Throughout this document, values are a machine-learned model's estimates of what the named functional would produce, not calculations or measurements. Some random noise has been added.

For an extra O atom between lattice sites at the interface that Si (001) forms with PdGa5 (remark: an idealized interface), surrogate r2SCAN gives the segregation energy (negative when the best interface site is more stable than a site inside the semiconductor) as about -0.4 eV.
Our surrogate HSE06 estimate of the E$_{b}$ (neutral pair from neutral constituents, positive means attraction) for Ga on Si's site next to interstitial Pd in zinc-blende SiGe (F-43m, an ordered alloy) is 1.41 eV.
Surrogate r2SCAN+rVV10 predicts the impurity-modified work of separation for an overlayer of NiAl (110) on ReB2 (10-10) with O at 0.25 monolayer coverage at the buried interface (remark: this method has passed no lab check, and failed one on pairs that react) to be 2.53 J/m2.
With surrogate r2SCAN, the film-substrate work of separation (including relaxation, with the impurity remaining on the surface where it is more stable) for a layer of Tl (0001) on a substrate of β-gallia-type Ga2O3 (100) with 10.7 atoms of Si per square nanometre sandwiched between them (remark: not checked against measurements) is 0.3 J/m2.
For the Ni_Ge–N_i complex in zincblende Si0.5Ge0.5 (an ordered alloy), we find the surrogate HSE06 association energy for neutral pair from neutral constituents (isolated defects minus complex) to be 1.30 eV.
Modelling ZrSiO4 (101) covered first with Zr at 13.6 atoms per nm² and then with Sn (100) (remark: this method failed a lab check: a work of adhesion's change between two substrates) with surrogate r2SCAN+rVV10, one finds that the relaxed separation work (lower of the values for leaving the impurity on the film or on the substrate) is 1.8 J/m2.
Checked the surrogate r2SCAN+rVV10 work of adhesion (energy per area to part the interface into relaxed surfaces, leaving the impurity where the energy is lower) for Au (111) on TiN (001) with O at a coverage of 0.92 ML between them (remark: this method has passed no lab check, and failed one on pairs that react) and got 0.4 J/m2.
Using surrogate HSE06, we find that the pairing energy (neutral pair from neutral constituents, positive if bound) for the V_W–Ba_W pair in 2H-WS2 is 1.9 eV.
Note on one Sn atom in place of a host Si atom located at the Si (001)/Y2Au (relaxed from COD 2018284) boundary (remark: an idealized interface): bulk-to-interface segregation energy with surrogate r2SCAN is -0.52 eV.
In surrogate r2SCAN+rVV10, the relaxed work of separation associated with Al (111)/MoO2 (010) with C at 2.5 atoms per nm² between film and substrate (remark: this method has passed no lab check, and failed one on pairs that react) is 2.5 J/m2.
Here the relaxed work of separation (cost per unit area of detaching the film, with the impurity on the more favourable face) for an interface holding an amount of Cl equivalent to 0.89 ML between Mo (110) and Mo-terminated SrMoO3 (001) (remark: this method has passed no lab check, and failed one on pairs that react) is given by surrogate r2SCAN+rVV10 as 2.0 J/m2.
Surrogate HSE06 trap binding energy (last interstitial only, all species neutral, positive if trapped) for the dopant-decorated vacancy InV in silicon (Si) with one Ti atom in an interstitial position attached: 2.5 eV.
Result for a single F atom replacing Se immediately neighbouring an extra H atom on the monolayer in WSe2 monolayer, surrogate HSE06 level, binding energy (energy released when two neutral defects form a neutral pair): 1.1 eV.
Surrogate r2SCAN predicts the segregation energy (dopant energy at the best interface site minus that inside the semiconductor) for the YSb/Ge (001) heterointerface hosting C at an interstitial site (remark: an idealized interface) to be -2.5 eV.
